Machine-learning estimates, not calculations

{"compound": "monoclinic gallium oxide", "system": "native O interstitial adjacent to an interstitial Li atom", "method": "ML-DFT-HSE06", "binding energy (positive if they attract) (Li_i(+1) + O_i(+1) → Li_i–O_i(+2)) [eV]": -0.18}
{"compound": "monoclinic hafnium oxide", "system": "interstitial Cu atom adjacent to Be at the Hf position", "method": "surrogate DFT-HSE06", "binding energy (positive if they attract) (Fermi level at the conduction band's bottom) [eV]": 0.76}
{"compound": "3C-SiC", "space_group": "F-43m", "system": "vanadium (V, which isn't a vacancy) on C's site next to Y on C's site", "method": "ML-predicted DFT-HSE06", "binding energy (positive if they attract) (between neutral defects) [eV]": 1.3}
{"compound": "alpha-alumina", "system": "interstitial Ni atom adjacent to Se at the O position", "method": "ML-estimated DFT-HSE06", "binding energy (positive if they attract) (Se_O(0) + Ni_i(0) → Se_O–Ni_i(0)) [eV]": 0.49}
{"compound": "diamond cubic Si", "space_group": "Fd-3m", "system": "Pd on Si's site next to interstitial Li", "method": "surrogate DFT-HSE06", "binding energy (positive if they attract) (between neutral defects) [eV]": 0.97}
{"compound": "zinc-blende GeSi", "space_group": "F-43m", "system": "Pd at the Si position adjacent to P at the Si position, ordered mixed crystal", "method": "ML-DFT-HSE06", "binding energy (positive if they attract) (Fermi level at mid-gap) [eV]": 0.37}